Approximate values from a learned model for possibly hypothetical materials (not simulated directly)

We ran ML-r2SCAN with HSE06 band edges on H in an interstitial position (H(i)) in LuTaO4 (C2/c) (growth conditions most conducive to defect formation) (remark: further charges may be stable) and found that its defect formation energy with E_F halfway between the VBM and CBM is 1.03 eV. When the (210) Nb6Cr5FeSn3Pt9 surface (Cm) is calculated with ML-GGA-PBEsol, the work function φ is 4.51 eV. We ran ML-r²SCAN on the (001) RbNaO surface (P4/nmm) and found that its γ_surf is 0.22 J/m^2. When TiVRh6 (P4/mmm) is calculated with ML-r²SCAN, the formation energy per atom is -0.55 eV per atom. When the (01-13) surface of CuPtTi4N3 (P3m1) is calculated with ML-r²SCAN, the γ_surf is 1.62 J/m^2. When a dilute Mn solute in Pt (Fm-3m) is calculated with ML-r²SCAN, the solution energy relative to the elemental solute is -2.15 eV. We ran an ML model of the study of a defect (r2SCAN, against HSE06's band edges) on Ti-site Ni (Ni(Ti)) in BaTiO3 (P4mm) (remark: further charges may be stable) and found that its defect formation energy E_f (E_F at midgap, most favorable chemical potentials) is 0.06 eV. We ran ML-r²SCAN on HfMgNi2 (Pmc21) and found that its shear modulus is 40.7 GPa.